Surrogate-model predictions

According to ML-estimated r²SCAN+rVV10, cubic Cs2GeF6(111) on rhombohedral MgPSe3(0001) has a work of separation W_sep of 0.2 J/m².
According to ML-estimated r²SCAN+rVV10, α-Ge3N4(10-10) on trigonal GeO2(01-11) has a work of separation W_sep of 1.45 J/m².
According to ML-estimated r²SCAN+rVV10, cubic FeCo(110) on orthorhombic NiSi(001) has a work of separation W_sep of 3.75 J/m².
According to ML-estimated r²SCAN+rVV10, Pnnm Pd2B(110) on P3121 GeO2(10-10) (remark: this method failed a lab check: work of separation) has a work of separation W_sep of 1.99 J/m².
At the ML-estimated r²SCAN+rVV10 level, hexagonal YB2(10-10) on delafossite PtCoO2(01-12) shows a work of separation W_sep of 4.11 J/m².
At the ML-estimated r²SCAN+rVV10 level, C15 HfMo2(110) on rhombohedral ZnSnF6(01-12) (remark: this method failed a lab check: work of separation) shows a work of separation W_sep of 2.86 J/m².
According to ML-estimated r²SCAN+rVV10, marcasite-type NiSb2(110) on tetragonal Hf2Ge(211) has a work of separation W_sep of 2.69 J/m².
According to ML-estimated r²SCAN+rVV10, rutile IrO2(110) on cubic BaSe(100) (remark: this method failed a lab check: work of separation) has a work of separation W_sep of 1.13 J/m².
At the ML-estimated r²SCAN+rVV10 level, tetragonal Pr2O2Te(101) on tetragonal Bi2O2Te(101) shows a work of separation W_sep of 1.29 J/m².
According to ML-estimated r²SCAN+rVV10, cubic LaAlO3(110) on trigonal La2O3(0001) has a work of separation W_sep of 1.59 J/m².
At the ML-estimated r²SCAN+rVV10 level, Im-3m Li(100) on Cmcm ScSi(111) shows a work of separation W_sep of 1.39 J/m².
At the ML-estimated r²SCAN+rVV10 level, trigonal SiTe2(10-10) on orthorhombic Cu2SnTe3(101) shows a work of separation W_sep of 0.55 J/m².